Neither calculated nor measured, every value below is a machine-learned model's estimate of what the named method would find. Some random noise has been added.

The predicted segregation energy (minimum dopant energy over interface sites minus its energy within the semiconductor) for chromium at an interstitial site at the interface between Mg and SiGe(110) (remark: an idealized interface), using surrogate r2SCAN, is about -1.15 eV.
Based on surrogate r2SCAN, the work of separation (relaxed separated slabs minus the joined interface, per unit area, with the impurity on its preferred side) for the TiN(001)/TaN(11-20) (ε-TaN structure) interface with hydrogen at a coverage of 0.19 ML (remark: not checked against measurements) is estimated at 0.4 J/m^2.
The surrogate r2SCAN result for the interfacial segregation energy of substitutional gallium at the PtGe2/Ge(111) interface (remark: an idealized interface) is -0.7 eV.
For the N_i defect at an interface site in the ScAs/Si(001) stack (remark: an idealized interface), the best-site segregation energy expected from surrogate r2SCAN is -2.37 eV.
For the complex formed by an oxygen monovacancy and vanadium on the gallium site in InGaZnO$_{4}$ (P2/m, no. 10, an ordered alloy), we find the surrogate HSE06 pairing energy (energy cost of separating the pair) for neutral defects to be -0.2 eV.
Based on surrogate r2SCAN, the film-substrate work of separation (including relaxation, with the impurity remaining on the surface where it is more stable) for TaN(001) (rock salt structure) covered first with 12.5 atoms of sulfur per square nanometre and then with Ni(001) (remark: not checked against measurements) is estimated at about 1.4 J/m^2.
The surrogate HSE06 complex binding energy (energy released on pairing) for neutral defects for Pt at an interstitial site paired with a substitutional O impurity at the N site (Pt<sub>i</sub>–O<sub>N</sub>) in c-BN is 3.04 eV.
As for a N_i-S_i pair in cubic boron arsenide (F-43m), the binding energy E_b (neutral defects, positive = bound) with surrogate HSE06 comes out at about 1.5 eV.
We report the surrogate r2SCAN interface segregation energy (referenced to the dopant inside the semiconductor, negative if the best interface site attracts it) for the zinc interstitial at an interface site in the ZrSi2/Ge(111) stack (remark: an idealized interface) as -2.3 eV.
Density functional theory with surrogate HSE06 puts the binding energy of the complex for neutral defects (energy released on pairing) for As on O's site next to Y on Be's site in wurtzite BeO (P63mc) at 3.87 eV.
Entry for sulfur at an interstitial site at the interface that Si(110) forms with HfRu (remark: an idealized interface): surrogate r2SCAN segregation energy per dopant atom = about -3.3 eV.
With exchange and correlation described by surrogate r2SCAN, the segregation energy (energy change on moving the dopant from inside the semiconductor to its most stable interface site) for an extra scandium atom between lattice sites at the junction of Ir2Si and Ge(110) (remark: an idealized interface) is about -3.1 eV.
For a system consisting of an extra sulfur atom between lattice sites where ZrGe meets Ge(111) (remark: an idealized interface), the surrogate r2SCAN segregation energy per atom (most stable interface position minus a position inside the semiconductor) is about -1.1 eV.
For Cr on Ge's site next to P on Ge's site in zinc-blende SiGe (F-43m, an ordered alloy), the complex binding energy for neutral pair from neutral constituents (positive if bound) expected from surrogate HSE06 is 1.3 eV.
Entry for the chromium interstitial at an interface site in the Hf/Si(001) stack (remark: an idealized interface): surrogate r2SCAN interfacial dopant segregation energy = -2.1 eV.
With exchange and correlation described by surrogate HSE06, the pairing energy (neutral defects, isolated defects minus complex) for an interstitial vanadium atom adjacent to an interstitial H atom in GaSb is about 1.7 eV.
Surrogate r2SCAN predicts the interfacial dopant segregation energy for a single copper interstitial at the interface of Si(001) with an overlayer of Al0.6Nd0.4O1.5 (remark: an idealized interface; a learned potential made the glass) to be 0.0 eV.
